Surrogate-model predictions

TbHg(110) on top of ZnGeN2(010); ML-predicted r²SCAN+rVV10 (remark: this method failed a lab check: work of separation); work of separation (WoS) 2.5 J/m2
ZrTe2(0001) on top of Ti6O(0001); ML-predicted r²SCAN+rVV10; work of separation (WoS) 2 J/m2
ScB2(11-20) on top of Li2Se(111); ML-predicted r²SCAN+rVV10 (remark: this method failed a lab check: work of separation); work of separation (WoS) 1 J/m2
Pm-3m FeRh(100) on P213 OsSi(100); ML-predicted r²SCAN+rVV10 (remark: this method failed a lab check: work of separation); work of separation (WoS) 4.5 J/m2
Pt(110) on top of TiN(100); ML-predicted r²SCAN+rVV10; work of separation (WoS) 2.8 J/m2
HfB2(10-11) on top of Zr3Al3C5(0001); ML-predicted r²SCAN+rVV10; work of separation (WoS) 2.9 J/m2
TbTe(100) on top of ThP(100); ML-predicted r²SCAN+rVV10; work of separation (WoS) 1.4 J/m2
P6422 TaSi2(0001) on Fm-3m YN(100); ML-predicted r²SCAN+rVV10 (remark: this method failed a lab check: work of separation); work of separation (WoS) 1.8 J/m2
LaTe(100) on top of Ca3SiO(001); ML-predicted r²SCAN+rVV10 (remark: this method failed a lab check: work of separation); work of separation (WoS) 0.6 J/m2
TlInS2(0001) on top of Ag3AsS4(010); ML-predicted r²SCAN+rVV10; work of separation (WoS) 0.4 J/m2
LaPb3(110) on top of Mo5Si3(110); ML-predicted r²SCAN+rVV10; work of separation (WoS) 2.3 J/m2
P63/mmc Tc(10-11) on Pm-3m CuAu3(111); ML-predicted r²SCAN+rVV10; work of separation (WoS) 4 J/m2
P6/mmm YCo5(11-21) on P63mc CdS(10-10); ML-predicted r²SCAN+rVV10 (remark: this method failed a lab check: work of separation); work of separation (WoS) 1.8 J/m2
CoAl(110) on top of LiO(11-20); ML-predicted r²SCAN+rVV10 (remark: this method failed a lab check: work of separation); work of separation (WoS) 3.5 J/m2
Ti2Se(010) on top of Ca2SnO4(010); ML-predicted r²SCAN+rVV10 (remark: this method failed a lab check: work of separation); work of separation (WoS) 3.9 J/m2
Ti6O(0001) on top of TbN(100); ML-predicted r²SCAN+rVV10 (remark: this method failed a lab check: work of separation); work of separation (WoS) 3.3 J/m2
MnPt(001) on top of MgAl2O4(100); ML-predicted r²SCAN+rVV10 (remark: this method failed a lab check: work of separation); work of separation (WoS) 2.4 J/m2
I-42m Cu2CdSiTe4(001) on Pnnm CaBr2(010); ML-predicted r²SCAN+rVV10; work of separation (WoS) 0.3 J/m2
P63/mmc Ti2GaN(0001) on I4/mmm Sr2ZnN2(001); ML-predicted r²SCAN+rVV10 (remark: this method failed a lab check: work of separation); work of separation (WoS) 0.9 J/m2
Ni2Ge(001) on top of CaWO4(001); ML-predicted r²SCAN+rVV10 (remark: this method failed a lab check: work of separation); work of separation (WoS) 0.9 J/m2
NbAs2(10-1) on top of ScGe(111); ML-predicted r²SCAN+rVV10; work of separation (WoS) 1.7 J/m2
CdTe(110) on top of YNiSb(100); ML-predicted r²SCAN+rVV10; work of separation (WoS) 1.1 J/m2
Pnma Cr3C(001) on Pnma BaBr2(101); ML-predicted r²SCAN+rVV10 (remark: this method failed a lab check: work of separation); work of separation (WoS) 0.9 J/m2
Hf2Si(211) on top of RuAl(100); ML-predicted r²SCAN+rVV10; work of separation (WoS) 5.9 J/m2